Surrogate-model predictions

At the ML-HSE06 level, a N substitutional adjacent to an interstitial Li atom in germanium (Ge) shows a complex binding energy (Fermi energy at the conduction band edge, energy released on pairing) of 0.98 eV.
According to ML-predicted r2SCAN, Ti hopping between interstitial positions in 3C-silicon carbide (triply positive) has a migration barrier of 2.59 eV.
At the surrogate HSE06 level, a Br atom occupying an O lattice site adjacent to an interstitial Co atom in magnesia (MgO) shows a complex binding energy ((Br(O)–Co(i))^{4+} from Br(O)^{+} + Co(i)^{3+}, energy released on pairing) of -1.17 eV.
At the ML-predicted HSE06 level, a F atom occupying an O lattice site adjacent to an interstitial N atom in alpha-quartz silicon dioxide (P3_221, #154) (remark: shallow levels aren't counted) shows a (2+/3+) level relative to the valence band maximum of 0.09 eV.
According to surrogate HSE06, Ti migration by the interstitial mechanism in ZrO2 (P42/nmc) (tetragonal, charge +2) has a migration barrier of 2.29 eV.
According to ML-estimated HSE06, a Fe atom occupying a Si lattice site adjacent to a Zr atom occupying a Si lattice site in beta-silicon nitride (P6_3/m, #176) has a complex binding energy ((Fe(Si)–Zr(Si))^{0} from Fe(Si)^{0} + Zr(Si)^{0}, energy released on pairing) of 0.33 eV.
According to ML-predicted HSE06, a Ga substitutional adjacent to a Pd substitutional in silicon (Si) has a complex binding energy (neutral pair from neutral constituents, energy released on pairing) of 1.16 eV.
According to ML-estimated r2SCAN, N hopping between interstitial positions in bixbyite scandium(III) oxide (singly negative) has a migration barrier of 1.45 eV.
At the ML-predicted HSE06 level, a Si atom occupying an In lattice site adjacent to a vacancy on the Zn sublattice in IGZO (InGaZnO4) (P2/m, #10) (an ordered alloy) shows a complex binding energy ((Si(In)–V(Zn))^{-} from Si(In)^{+} + V(Zn)^{2-}, energy released on pairing) of 0.94 eV.
At the surrogate HSE06 level, Nb on Hf's site next to Zr on Hf's site in monoclinic HfO2 (P21/c) (remark: shallow levels aren't counted) shows a (0/+) level relative to the valence band maximum of 3.75 eV.
At the ML-predicted HSE06 level, a Ga atom occupying a B lattice site adjacent to a Ga atom occupying a B lattice site in h-boron nitride (P6_3/mmc, #194) shows a complex binding energy ((Ga(B)–Ga(B))^{2-} from Ga(B)^{-} + Ga(B)^{-}, energy released on pairing) of 0.28 eV.
According to ML-predicted HSE06, V(Ga)-mediated W(Ga) diffusion in β-gallia (doubly negative) has a migration barrier of 3 eV.
At the ML-predicted HSE06 level, an Ag atom occupying a Ga lattice site adjacent to an interstitial F atom in gallium(III) nitride (GaN) shows a complex binding energy ((Ag(Ga)–F(i))^{0} from Ag(Ga)^{0} + F(i)^{0}, energy released on pairing) of 1.07 eV.
According to ML-HSE06, a Na atom occupying a Be lattice site adjacent to an interstitial Li atom in bromellite (beryllia) has a complex binding energy (neutral pair from neutral constituents, energy released on pairing) of 8.66 eV.
According to ML-predicted HSE06, a C atom occupying an Y lattice site adjacent to a Zn atom occupying an Y lattice site in cubic yttrium(III) oxide (Ia-3, #206) (remark: shallow levels aren't counted) has a (0/+) level relative to the valence band maximum of 1.3 eV.
According to ML-HSE06, an As atom occupying a N lattice site adjacent to a Si atom occupying an Al lattice site in aluminum nitride (AlN) has a complex binding energy ((As(N)–Si(Al))^{+} from As(N)^{0} + Si(Al)^{+}, energy released on pairing) of 0.35 eV.
According to estimated HSE06, a C atom occupying an O lattice site adjacent to a Sr atom occupying an In lattice site in bixbyite indium sesquioxide (Ia-3, #206) has a complex binding energy (neutral pair from neutral constituents, energy released on pairing) of 3.08 eV.
According to surrogate HSE06, a La atom occupying an Al lattice site adjacent to an interstitial Ni atom in α-aluminium oxide (R-3c, #167) (remark: shallow levels aren't counted) has a (2-/-) level relative to the valence band maximum of 8.02 eV.
At the ML-predicted HSE06 level, W migration by the interstitial mechanism in Si2N2O (Cmc21) (orthorhombic, charge +3) shows a migration barrier of 1.15 eV.
According to ML-predicted HSE06, Nb on W's site next to Y on W's site in 2H-WS2 (P63/mmc) (remark: shallow levels aren't counted) has a (3-/2-) level relative to the valence band maximum of 1.17 eV.
According to surrogate r2SCAN, Bi hopping between interstitial positions in rutile stannic oxide (net charge +5) has a migration barrier of 1.75 eV.
At the estimated HSE06 level, an As atom occupying a Zr lattice site adjacent to a Be atom occupying a Hf lattice site in ordered Hf0.5Zr0.5O2 (Pc, #7) (an ordered alloy) shows a complex binding energy ((As(Zr)–Be(Hf))^{5-} from As(Zr)^{3-} + Be(Hf)^{2-}, energy released on pairing) of -0.24 eV.
At the surrogate HSE06 level, a W atom occupying a Ga lattice site adjacent to a W atom occupying a Ga lattice site in gallium(III) phosphide (GaP) shows a complex binding energy (neutral pair from neutral constituents, energy released on pairing) of 0.68 eV.
According to ML-HSE06, a C atom occupying an O lattice site adjacent to a Mn atom occupying a Zn lattice site in zinc(II) oxide (ZnO) has a complex binding energy ((C(O)–Mn(Zn))^{3+} from C(O)^{2+} + Mn(Zn)^{+}, energy released on pairing) of 0.51 eV.